CuAl2(110) on a LaSeF(10-10) substrate | ML-r²SCAN+rVV10 (remark: this method failed a lab check) | W_sep 0.67 J m-2
LaMg2(111) on a Fe2B(101) substrate | ML-r²SCAN+rVV10 (remark: this method failed a lab check) | W_sep 2.89 J m-2
CaMg2N2(0001) on a ZnAl2O4(111) substrate | ML-r²SCAN+rVV10 (remark: this method failed a lab check) | W_sep 2.69 J m-2
P63/mmc Tc(10-11) on Pm-3m SrTiO3(110) | ML-r²SCAN+rVV10 (remark: this method failed a lab check) | W_sep 1.86 J m-2
HfS3(001) on an AlF3(01-12) substrate | ML-r²SCAN+rVV10 (remark: this method failed a lab check) | W_sep 0.18 J m-2
P42/mnm CoF2(101) on P-4m2 Si3Ge(210) [diamond structure (310)] | ML-r²SCAN+rVV10 (remark: this method failed a lab check) | W_sep 1.24 J m-2
TiAl3(112) on a CaP(10-10) substrate | ML-r²SCAN+rVV10 (remark: this method failed a lab check) | W_sep 1.76 J m-2
ZnTe(110) on an IrO2(101) substrate | ML-r²SCAN+rVV10 (remark: this method failed a lab check) | W_sep 1.05 J m-2
Bi2O2S(021) on a Sb2Te3(0001) substrate, fit 2 | ML-r²SCAN+rVV10 (remark: this method failed a lab check) | W_sep 0.31 J m-2
Ga2AsP(100) [zincblende (110)] on a Bi2O2Se(103) substrate | ML-r²SCAN+rVV10 (remark: this method failed a lab check) | W_sep 0.84 J m-2
Sb2Te(0001) on an AlGaAs2(100) [zincblende (110)] substrate | ML-r²SCAN+rVV10 (remark: this method failed a lab check) | W_sep 0.39 J m-2
Zr5Te4(100) on a HoNiSb(100) substrate | ML-r²SCAN+rVV10 (remark: this method failed a lab check) | W_sep 1.19 J m-2
MgGeAs2(001) on a CaS(100) substrate | ML-r²SCAN+rVV10 (remark: this method failed a lab check) | W_sep 0.59 J m-2
LaZn5(10-10) on a Cu(110) substrate, fit 2 | ML-r²SCAN+rVV10 (remark: this method failed a lab check) | W_sep 3.01 J m-2
PtGe2(101) on a CaTiO3(100) substrate | ML-r²SCAN+rVV10 (remark: this method failed a lab check) | W_sep 0.89 J m-2
Cu2ZnSiS4(010) on a tetragonal PbTiO3(100) substrate | ML-r²SCAN+rVV10 (remark: this method failed a lab check) | W_sep 0.60 J m-2
Cu2CdSiTe4(110) on an InGaZnO4(11-20) substrate | ML-r²SCAN+rVV10 (remark: this method failed a lab check) | W_sep 0.73 J m-2
PrOI(001) on an IrSb3(110) substrate | ML-r²SCAN+rVV10 (remark: this method failed a lab check) | W_sep 0.21 J m-2
Ni2Si(100) on a BaSrTi2O6(110) [perovskite (100)] substrate | ML-r²SCAN+rVV10 (remark: this method failed a lab check) | W_sep 2.04 J m-2
Mg(0001) on a TiSi2(021) [Cmcm] substrate, fit 4 | ML-r²SCAN+rVV10 (remark: this method failed a lab check) | W_sep 1.76 J m-2
ThO2(111) on a BaTe3(100) substrate | ML-r²SCAN+rVV10 (remark: this method failed a lab check) | W_sep 0.36 J m-2
SrO(100) on a Ba2PCl(01-12) substrate, fit 2 | ML-r²SCAN+rVV10 (remark: this method failed a lab check) | W_sep 0.42 J m-2
RuO2(100) on a Bi2O2Se(103) substrate | ML-r²SCAN+rVV10 (remark: this method failed a lab check) | W_sep 1.03 J m-2
Nb4N5(001) on a cubic ZnS(110) substrate | ML-r²SCAN+rVV10 (remark: this method failed a lab check) | W_sep 0.78 J m-2